Machine-learning estimates, not calculations

surrogate r2SCAN+rVV10 gives orthorhombic Ca2SiO4(010)/rhombohedral LiCoO2(0001) an ideal work of separation (W_sep) of 1.63 J m-2. surrogate r2SCAN+rVV10 gives fcc Cu(110)/hexagonal MoS2(0001) (remark: this method failed a lab check: work of separation) an ideal work of separation (W_sep) of 1.16 J m-2. surrogate r2SCAN+rVV10 gives cubic BeSe(110)/tetragonal Ba4As2O(101) an ideal work of separation (W_sep) of 0.68 J m-2. surrogate r2SCAN+rVV10 gives cubic ScPt(110)/tetragonal MgF2(101) (remark: this method failed a lab check: work of separation) an ideal work of separation (W_sep) of 1.28 J m-2. surrogate r2SCAN+rVV10 gives orthorhombic Pd2B(010)/cubic TaC(100) an ideal work of separation (W_sep) of 2.25 J m-2. surrogate r2SCAN+rVV10 predicts that rhombohedral GaBO3(10-11)/rhombohedral AlF3(01-12) has an ideal work of separation (W_sep) of 0.92 J m-2. surrogate r2SCAN+rVV10 gives L12 TmIn3(110)/monoclinic TaTe2(20-1) an ideal work of separation (W_sep) of 1.08 J m-2. surrogate r2SCAN+rVV10 predicts that a film of Ca(001) on KCl(110) (rock salt type) (remark: this method failed a lab check: a work of adhesion's change between two substrates) has a separation work of 0.48 J m-2. surrogate r2SCAN+rVV10 gives a film of TiN(001) on TiO2(101) (rutile structure) (remark: this method failed a lab check: a work of adhesion's change between two substrates) a separation work of 1.17 J m-2. surrogate r2SCAN+rVV10 predicts that monoclinic Pt3Si(10-1)/orthorhombic LaScO3(100) (remark: this method failed a lab check: work of separation) has an ideal work of separation (W_sep) of 1.69 J m-2. surrogate r2SCAN+rVV10 gives cubic ScAl3(111)/hexagonal Zn(0001) an ideal work of separation (W_sep) of 1.64 J m-2. surrogate r2SCAN+rVV10 predicts that cubic NbO(100)/trigonal Li2ZrF6(10-10) (remark: this method failed a lab check: work of separation) has an ideal work of separation (W_sep) of 0.66 J m-2. surrogate r2SCAN+rVV10 predicts that monoclinic NbAs2(20-1)/orthorhombic YGe(001) has an ideal work of separation (W_sep) of 2.05 J m-2. surrogate r2SCAN+rVV10 gives cubic SrMg(111)/trigonal Ni2In3(10-10) an ideal work of separation (W_sep) of 2.13 J m-2. surrogate r2SCAN+rVV10 gives body-centered cubic Ta(111)/cubic PbTe(111) (remark: this method failed a lab check: work of separation) an ideal work of separation (W_sep) of 2.46 J m-2. surrogate r2SCAN+rVV10 predicts that I4/mmm TiAl3(112) on P42/nmc HfO2(100) (remark: this method failed a lab check: work of separation) has an ideal work of separation (W_sep) of 1.41 J m-2. surrogate r2SCAN+rVV10 predicts that tetragonal TiAl(001)/rhombohedral NaYS2(0001) (remark: this method failed a lab check: work of separation) has an ideal work of separation (W_sep) of 0.28 J m-2. surrogate r2SCAN+rVV10 gives rock-salt NbN(100)/orthorhombic NbB(001) an ideal work of separation (W_sep) of 3.48 J m-2. surrogate r2SCAN+rVV10 predicts that triclinic CaGe2O5(100)/cubic AlP(110) has an ideal work of separation (W_sep) of 0.89 J m-2. surrogate r2SCAN+rVV10 gives hexagonal ZrB2(0001)/orthorhombic KAuO2(010) (remark: this method failed a lab check: work of separation) an ideal work of separation (W_sep) of 0.54 J m-2. surrogate r2SCAN+rVV10 predicts that tetragonal Pt3Ge(112)/MgCu2-type ZrW2(110) has an ideal work of separation (W_sep) of 5.9 J m-2. surrogate r2SCAN+rVV10 predicts that Fm-3m Pb(100) on Fm-3m NiSi2(111) has an ideal work of separation (W_sep) of 1.3 J m-2. surrogate r2SCAN+rVV10 gives Fm-3m SrSe(100) on R-3 Ba2BiSbO6(01-12) an ideal work of separation (W_sep) of 0.72 J m-2. surrogate r2SCAN+rVV10 predicts that tetragonal V8N(110)/monoclinic SrBi2O4(100) (remark: this method failed a lab check: work of separation) has an ideal work of separation (W_sep) of 1.88 J m-2.